Predictions of a model fitted to DFT for materials that may not exist:

Task: estimate the ML-r²SCAN+rVV10 with HSE06 band edges result for Ni(001) on YOF(0001) (rhombohedral oxyfluoride structure).
Answer: Schottky barrier Φ$_n$ 2.98 eV

Task: estimate the ML-r²SCAN+rVV10 with HSE06 band edges result for the Ni(001)–Y$_2$Si$_2$O$_7$(111) (thortveitite type) interface.
Answer: Schottky barrier Φ$_n$ 2.42 eV

Task: estimate the ML-r²SCAN+rVV10 with HSE06 band edges result for the CoAl(110)–SiO$_2$(101) (α-cristobalite structure) interface.
Answer: Schottky barrier Φ$_n$ 3.92 eV

Q: What does ML-r²SCAN+rVV10 with HSE06 band edges give for TiAl(101) on BaWO4(101) (scheelite structure)?
A: The Schottky barrier Φ$_n$ is 1.33 eV.

Task: estimate the ML-r²SCAN+rVV10 with HSE06 band edges result for the Ba(110)–MgO(110) (rock salt type) interface.
Answer: Schottky barrier Φ$_n$ 2.16 eV

Task: estimate the ML-r²SCAN+rVV10 with HSE06 band edges result for Re(0001) on CaO(001) (rock salt structure).
Answer: Schottky barrier Φ$_n$ 2.47 eV

Task: estimate the ML-r²SCAN+rVV10 with HSE06 band edges result for the RuAl(110)–Ga$_2$O$_3$(100) (β-gallia structure) interface.
Answer: Schottky barrier Φ$_n$ 0.32 eV

Q: What does ML-r²SCAN+rVV10 with HSE06 band edges give for the Pd(001)–HfSiO$_4$(101) (zircon type) interface?
A: The Schottky barrier Φ$_n$ is 4.31 eV.

Task: estimate the ML-r²SCAN+rVV10 with HSE06 band edges result for Pb(111) on BiOCl(001) (matlockite structure).
Answer: Schottky barrier Φ$_n$ -0.15 eV

Task: estimate the ML-r²SCAN+rVV10 with HSE06 band edges result for the TiAl(101)–HfSiO$_4$(101) (zircon type) interface.
Answer: Schottky barrier Φ$_n$ 2.83 eV

Q: What does ML-r²SCAN+rVV10 with HSE06 band edges give for the Ti(0001)–ZrO$_2$(110) (polar orthorhombic hafnia structure) interface?
A: The Schottky barrier Φ$_n$ is 1.05 eV.

Task: estimate the ML-r²SCAN+rVV10 with HSE06 band edges result for the Nb(110)–Ga$_2$O$_3$(100) (β-gallia structure) interface.
Answer: Schottky barrier Φ$_n$ 0.16 eV

Q: What does ML-r²SCAN+rVV10 with HSE06 band edges give for the Sn(100)–La$_2$SiO$_5$(−101) (X1 oxyorthosilicate type) interface?
A: The Schottky barrier Φ$_n$ is 2.78 eV.

Q: What does ML-r²SCAN+rVV10 with HSE06 band edges give for Cu(001) on MgSiN2(010) (β-NaFeO2 structure)?
A: The Schottky barrier Φ$_n$ is 2.96 eV.

Q: What does ML-r²SCAN+rVV10 with HSE06 band edges give for Pd(001) on MgTiO3(0001) (ilmenite structure)?
A: The Schottky barrier Φ$_n$ is 2.52 eV.

Q: What does ML-r²SCAN+rVV10 with HSE06 band edges give for the Ir(111)–ZnF$_2$(100) (rutile type) interface?
A: The Schottky barrier Φ$_n$ is 2.29 eV.

Task: estimate the ML-r²SCAN+rVV10 with HSE06 band edges result for the Bi(0001)–NaTaO$_3$(120) (orthorhombic perovskite type) interface.
Answer: Schottky barrier Φ$_n$ 0.19 eV

Q: What does ML-r²SCAN+rVV10 with HSE06 band edges give for the Pt(111)–PbWO$_4$(001) (scheelite type) interface?
A: The Schottky barrier Φ$_n$ is 2.17 eV.

Q: What does ML-r²SCAN+rVV10 with HSE06 band edges give for TiN(001) on CaMoO4(112) (scheelite structure)?
A: The Schottky barrier Φ$_n$ is 0.34 eV.

Task: estimate the ML-r²SCAN+rVV10 with HSE06 band edges result for the Fe(110)–ZnAl$_2$O$_4$(001) (spinel type) interface.
Answer: Schottky barrier Φ$_n$ 2.38 eV

Task: estimate the ML-r²SCAN+rVV10 with HSE06 band edges result for CuAu(101) on LaInO3(100) (orthorhombic perovskite structure).
Answer: Schottky barrier Φ$_n$ 1.82 eV

Q: What does ML-r²SCAN+rVV10 with HSE06 band edges give for Pt3Sn(111) on LaPO4(001) (monazite structure)?
A: The Schottky barrier Φ$_n$ is 3.88 eV.

Q: What does ML-r²SCAN+rVV10 with HSE06 band edges give for the Cd(0001)–Li$_2$SiO$_3$(100) (lithium metasilicate type) interface?
A: The Schottky barrier Φ$_n$ is 3.32 eV.

Q: What does ML-r²SCAN+rVV10 with HSE06 band edges give for the Tl(0001)–Mg-ended KMgF$_3$(001) (cubic perovskite type) interface?
A: The Schottky barrier Φ$_n$ is 4.08 eV.